Machine-learning estimates, not calculations

ML-predicted r2SCAN+rVV10 run on tetragonal Ta2B(101)/hexagonal NbN(10-11) finished: work of separation = 5.24 J/m²
ML-predicted r2SCAN+rVV10 run on P3m1 CuScS2(11-20) on Fm-3m HfO2(111) finished: work of separation = 0.98 J/m²
ML-predicted r2SCAN+rVV10 run on A15 Nb3Au(111)/rhombohedral SbI3(0001) (remark: this method failed a lab check: work of separation) finished: work of separation = 1.82 J/m²
ML-predicted r2SCAN+rVV10 run on orthorhombic perovskite LaCrO3(100)/tetragonal InGaP2(112) [zincblende (110)] finished: work of separation = 1.67 J/m²
ML-predicted r2SCAN+rVV10 run on trigonal CaCd2As2(0001)/cubic NaF(100) finished: work of separation = 0.34 J/m²
ML-predicted r2SCAN+rVV10 run on orthorhombic Sn2S3(101)/rhombohedral Ca2PI(0001) finished: work of separation = 0.18 J/m²
ML-predicted r2SCAN+rVV10 run on P63/mmc WS2(0001) on R-3m RbHoS2(10-14) finished: work of separation = 0.29 J/m²
ML-predicted r2SCAN+rVV10 run on body-centered cubic W(100)/monoclinic Al2O3(100) (remark: this method failed a lab check: work of separation) finished: work of separation = 1.29 J/m²
ML-predicted r2SCAN+rVV10 run on body-centered cubic W(111)/hexagonal WB2(0001) finished: work of separation = 5.13 J/m²
ML-predicted r2SCAN+rVV10 run on trigonal CaMg2As2(0001)/monoclinic NdCuS2(001) finished: work of separation = 0.63 J/m²
ML-predicted r2SCAN+rVV10 run on hexagonal PtSn(10-11)/cubic Mg2Sn(110) (remark: this method failed a lab check: work of separation) finished: work of separation = 2.12 J/m²
ML-predicted r2SCAN+rVV10 run on cubic Fe(110)/orthorhombic ZrPtGe(001) finished: work of separation = 3.75 J/m²
ML-predicted r2SCAN+rVV10 run on NaCl-type GdSb(100)/monoclinic As2S3(010) (remark: this method failed a lab check: work of separation) finished: work of separation = 0.91 J/m²
ML-predicted r2SCAN+rVV10 run on tetragonal CrO2(100)/monoclinic TaSb2(001) finished: work of separation = 2.97 J/m²
ML-predicted r2SCAN+rVV10 run on Sr(111) on KMgF3(110) (cubic perovskite structure) (remark: this method failed a lab check: a work of adhesion's change between two substrates) finished: work of separation = 0.54 J/m²
ML-predicted r2SCAN+rVV10 run on trigonal Ti6O(0001)/trigonal TiTe2(0001) finished: work of separation = 2.13 J/m²
ML-predicted r2SCAN+rVV10 run on I4/mmm Pt2Si(112) on I41/amd Mg2NF(101) (remark: this method failed a lab check: work of separation) finished: work of separation = 1.4 J/m²
ML-predicted r2SCAN+rVV10 run on trigonal SrMg2Bi2(0001)/tetragonal SnO2(101) finished: work of separation = 1.58 J/m²
ML-predicted r2SCAN+rVV10 run on I41md NbAs(001) on Fd-3m MgSc2S4(100) (remark: this method failed a lab check: work of separation) finished: work of separation = 1.99 J/m²
ML-predicted r2SCAN+rVV10 run on CaF2-type NiSi2(111)/D03 Fe3Si(111) finished: work of separation = 5.18 J/m²
ML-predicted r2SCAN+rVV10 run on α-Ti3AlC2(0001)/tetragonal CdZnTe2(100) [zincblende (110)] (remark: this method failed a lab check: work of separation) finished: work of separation = 2.3 J/m²
ML-predicted r2SCAN+rVV10 run on cubic ZrIr3(100)/tetragonal Sn(110) finished: work of separation = 3.97 J/m²
ML-predicted r2SCAN+rVV10 run on monoclinic BiSe2(100)/cubic InP(100) finished: work of separation = 1.52 J/m²
ML-predicted r2SCAN+rVV10 run on tetragonal KInTe2(211)/InSe(0001) [P63/mmc] finished: work of separation = 0.21 J/m²
ML-predicted r2SCAN+rVV10 run on Fm-3m NdSb(100) on Pnma BaCl2(100) (remark: this method failed a lab check: work of separation) finished: work of separation = 0.64 J/m²
ML-predicted r2SCAN+rVV10 run on I4/mcm CuAl2(101) on Pm-3m MgPd(100) finished: work of separation = 3.54 J/m²
ML-predicted r2SCAN+rVV10 run on orthorhombic Cu2SnTe3(010)/cubic HfPdSn(110) (remark: this method failed a lab check: work of separation) finished: work of separation = 2.15 J/m²
ML-predicted r2SCAN+rVV10 run on face-centered cubic Pd(111)/hexagonal ScTe(10-11) finished: work of separation = 3.63 J/m²
ML-predicted r2SCAN+rVV10 run on P4/nmm ZrSiSe(001) on Fm-3m ZrB12(100) finished: work of separation = 1.02 J/m²
ML-predicted r2SCAN+rVV10 run on TiSi2(010) [Fddd]/trigonal TiSe2(0001) finished: work of separation = 0.78 J/m²
ML-predicted r2SCAN+rVV10 run on TaN(10-10) [P-6m2]/cubic SnF3(100) (remark: this method failed a lab check: work of separation) finished: work of separation = 0.82 J/m²
ML-predicted r2SCAN+rVV10 run on body-centered cubic Na(110)/orthorhombic Zn2SnO4(001) [spinel (100)] (remark: this method failed a lab check: work of separation) finished: work of separation = 1.39 J/m²